Machine-learning estimates for real and hypothetical materials:

ML-r2SCAN+rVV10 run on amorphous Si94Al6 oxynitride with 35% N (remark: a learned potential made the glass) finished: per-atom formation energy = -2.2 eV atom⁻¹
ML-r2SCAN+rVV10 run on a-Bi2O3–ZrO2–TiO2 (30.7 mol% Bi2O3, 56.2 mol% ZrO2, 13.1 mol% TiO2) (remark: a learned potential made the glass) finished: per-atom formation energy = -2.6 eV atom⁻¹
ML-r2SCAN+rVV10 run on a-Bi31As18Te21Se30 (at.%) (remark: a learned potential made the glass) finished: per-atom formation energy = -0.1 eV atom⁻¹
ML-r2SCAN+rVV10 run on a-Sb9Se9S82 (at.%) (remark: a learned potential made the glass) finished: per-atom formation energy = 0.1 eV atom⁻¹